Approximate values from a learned model for known or invented materials (not simulated directly):

With ML-DFT (r2SCAN), we obtain for PdCu on AlN(10-10) an interface energy of 2.19 J/m².

With ML-DFT (r2SCAN), we obtain for a TaIr3/AlP(110) stack an interface energy of 1.17 J/m².

Calculations on a TiNi2Ga/β-Ga2O3(010) stack with ML-DFT (r2SCAN) yield an interface energy of 0.71 J/m².

With ML-DFT (r2SCAN), we obtain for a VSi2/BeTe(110) stack an interface energy of 1.74 J/m².

With ML-DFT (r2SCAN), we obtain for a Mg2Au/AlAs(001) stack an interface energy of 0.60 J/m².

Calculations on a Ti2Pd3/AlP(001) stack with ML-DFT (r2SCAN) yield an interface energy of 0.50 J/m².

Calculations on a ScRu/6H-SiC(0001) stack with ML-DFT (r2SCAN) yield an interface energy of 1.15 J/m².

With ML-DFT (r2SCAN), we obtain for a TiRe/Cd2SeTe(001) stack an interface energy of 0.26 J/m².

Calculations on a Pd3B/Ga2AsP(001) stack with ML-DFT (r2SCAN) yield an interface energy of 0.45 J/m².

With ML-DFT (r2SCAN), we obtain for RhBi2 on diamond(001) an interface energy of 4.62 J/m².

Calculations on a ScNiGa2/β-Ga2O3(001) stack with ML-DFT (r2SCAN) yield an interface energy of -0.55 J/m².

With ML-DFT (r2SCAN), we obtain for a PtTe2/AlGaAs2(001) stack an interface energy of 0.65 J/m².

Calculations on a Ta2B/3C-SiC(110) stack with ML-DFT (r2SCAN) yield an interface energy of 2.50 J/m².

Calculations on a Zr3In/ZnTe(001) stack with ML-DFT (r2SCAN) yield an interface energy of 0.06 J/m².

Calculations on a ZrB12/Ge(001) stack with ML-DFT (r2SCAN) yield an interface energy of 1.51 J/m².

Calculations on NiGe on α-Ga2O3(0001) with ML-DFT (r2SCAN) yield an interface energy of 1.53 J/m².